Estimates for ideal, clean interfaces

[ML-predicted r2SCAN+rVV10] Mo3Al2C(110) grown on Ta(110): work of separation = 4.42 J m⁻²
[ML-predicted r2SCAN+rVV10] Pd13Te3(100) grown on TiAlN2(001) [rock salt (100)]: work of separation = 2.63 J m⁻²
[ML-predicted r2SCAN+rVV10] P63/mmc Zr3Al3C5(0001) on Pnma NiGe(001): work of separation = 2.42 J m⁻²
[ML-predicted r2SCAN+rVV10] Ir(100) grown on KMgH3(110) (remark: this method failed a lab check: work of separation): work of separation = 2.37 J m⁻²
[ML-predicted r2SCAN+rVV10] TiB2(0001) grown on KTbS2(0001) (remark: this method failed a lab check: work of separation): work of separation = 0.8 J m⁻²
[ML-predicted r2SCAN+rVV10] PdGa(100) grown on Ir(111): work of separation = 3.53 J m⁻²
[ML-predicted r2SCAN+rVV10] Ru5Si3(100) grown on Si2N2O(100) (remark: this method failed a lab check: work of separation): work of separation = 2.68 J m⁻²
[ML-predicted r2SCAN+rVV10] Pm-3m VIr3(100) on Cmc21 Ca3Ti2O7(100) (remark: this method failed a lab check: work of separation): work of separation = 2.36 J m⁻²